README: all listed values are machine-learned estimates of what the stated method would give and should not be cited as calculations or measurements. Some random noise has been added.

For reference, the surrogate HSE06 defect-pair binding energy for Sn on the Si sublattice and interstitial Sc side by side in Si (Fd-3m) (remark: all defects neutral) is 0.3 eV.
The surrogate r2SCAN value of the segregation energy (final minus initial energy as the dopant leaves the semiconductor interior for the best interface site) for the C-on-Si substitution where amorphous Hf2La2O7 meets Si(001) (remark: an idealized interface; a learned potential made the glass) is about -1.1 eV.
Based on surrogate HSE06, the neutral binding energy (referenced to the two isolated neutral defects, positive if pairing is favoured) for a pair of adjacent defects in InP (F-43m) comprising C substituting for In and the Mo-on-In substitution is estimated at 0.9 eV.
Within surrogate HSE06, the neutral complex binding energy for rutile GeO2 containing an interstitial Ta atom and substitutional W on the Ge site as nearest neighbours comes to about 1.9 eV.
Within the surrogate HSE06 approximation, the binding energy (energy released when two neutral defects form a neutral pair) for the first-neighbour pair formed by Sn at a site normally held by Si and one P atom in place of a host Ge atom in SiGe (F-43m) takes the value 0.59 eV.
